Surrogate-model predictions

Task: estimate the ML-estimated r2SCAN+rVV10 result for Nb5B6(010) grown on Hf2Si(101).
Answer: W_sep 4.34 J/m²

Q: What does ML-estimated r2SCAN+rVV10 give for Sb(0001) grown on Bi2O2Se(101) (remark: this method failed a lab check: work of separation)?
A: The W_sep is 0.33 J/m².

Task: estimate the ML-estimated r2SCAN+rVV10 result for Im-3m Na(100) on P-4m2 CdZnTe2(001) [zincblende (100)] (remark: this method failed a lab check: work of separation).
Answer: W_sep 0.83 J/m²

Task: estimate the ML-estimated r2SCAN+rVV10 result for WC(10-10) grown on CuAu(101).
Answer: W_sep 2.91 J/m²

Q: What does ML-estimated r2SCAN+rVV10 give for NiSi(011) grown on TbAsO4(110) (remark: this method failed a lab check: work of separation)?
A: The W_sep is 1.3 J/m².

Task: estimate the ML-estimated r2SCAN+rVV10 result for BaAg2(011) grown on Mg(10-11).
Answer: W_sep 1.25 J/m²

Q: What does ML-estimated r2SCAN+rVV10 give for Nb3Ge(100) grown on SiC(110) [F-43m] (remark: this method failed a lab check: work of separation)?
A: The W_sep is 3.65 J/m².

Q: What does ML-estimated r2SCAN+rVV10 give for ZrMo2(111) grown on Os(0001)?
A: The W_sep is 6.23 J/m².